| compound | functional | n-SBH [eV] |
|---|---|---|
| Ir(001)/Ga2O3(100) (β-gallia structure) interface | ML-r2SCAN+rVV10 with HSE06 band edges | 0.85 |
| Ga(010)/Y2SiO5(001) (X2 oxyorthosilicate structure) interface | ML-r2SCAN+rVV10 with HSE06 band edges | 3.02 |
| Au(111) on LaOBr(001) (matlockite structure) | ML-r2SCAN+rVV10 with HSE06 band edges | 2.13 |
| Cd(0001)/ZnF2(110) (rutile structure) interface | ML-r2SCAN+rVV10 with HSE06 band edges | 0.64 |
| Ni(001)/Bi2O3(−101) (bismite structure) interface | ML-r2SCAN+rVV10 with HSE06 band edges | 1.48 |
| Ni(001)/Ca-terminated CaTiO3(010) (orthorhombic perovskite structure) interface | ML-r2SCAN+rVV10 with HSE06 band edges | 0.99 |
| Cu(001)/HfSiO4(100) (zircon structure) interface | ML-r2SCAN+rVV10 with HSE06 band edges | 2.54 |
| RuAl(110)/ZnF2(100) (rutile structure) interface | ML-r2SCAN+rVV10 with HSE06 band edges | 1.53 |
| Au(001) on LaPO4(001) (monazite structure) | ML-r2SCAN+rVV10 with HSE06 band edges | 3.89 |
| Pt(111)/SnO2(101) (rutile structure) interface | ML-r2SCAN+rVV10 with HSE06 band edges | 0.47 |
| Na(110)/PbF2(111) (fluorite structure) interface | ML-r2SCAN+rVV10 with HSE06 band edges | 1.06 |
| Rh(111)/CeO2(111) (fluorite structure) interface | ML-r2SCAN+rVV10 with HSE06 band edges | 0.90 |
| Ce(001)/BaWO4(001) (scheelite structure) interface | ML-r2SCAN+rVV10 with HSE06 band edges | 1.09 |
| CuAu(101)/PbWO4(101) (scheelite structure) interface | ML-r2SCAN+rVV10 with HSE06 band edges | 2.18 |
| Hf(0001) on BaO-ended BaSnO3(001) (cubic perovskite structure) | ML-r2SCAN+rVV10 with HSE06 band edges | -0.73 |
| Sb(0001)/LiTaO3(10−10) (lithium niobate structure) interface | ML-r2SCAN+rVV10 with HSE06 band edges | 1.78 |
| Au(001) on CaMoO4(112) (scheelite structure) | ML-r2SCAN+rVV10 with HSE06 band edges | 1.25 |
| Bi(0001) on Y2O3(110) (bixbyite structure) | ML-r2SCAN+rVV10 with HSE06 band edges | 3.09 |
| Zn(0001)/Ta2O5(110) (B-type pentoxide structure) interface | ML-r2SCAN+rVV10 with HSE06 band edges | 1.60 |
| Pd(111)/CaTiO3(100) (orthorhombic perovskite structure) interface | ML-r2SCAN+rVV10 with HSE06 band edges | 0.63 |
| Cu3Au(111)/YPO4(100) (zircon structure) interface | ML-r2SCAN+rVV10 with HSE06 band edges | 3.78 |
| Na(110) on LaOCl(001) (matlockite structure) | ML-r2SCAN+rVV10 with HSE06 band edges | 0.50 |
| Cd(0001)/ScN(001) (rock salt structure) interface | ML-r2SCAN+rVV10 with HSE06 band edges | -0.22 |
| Pb(111) on Li-ended LiAlO2(101) (γ-LiAlO2 structure) | ML-r2SCAN+rVV10 with HSE06 band edges | 2.81 |